intermetallic Mn18Co5Cu2Pt7 (P-3, #147) by ML-r2SCAN → 700–1350 nm absorption cross section per volume of a sphere in water in the small-particle limit 4.47 μm²/μm³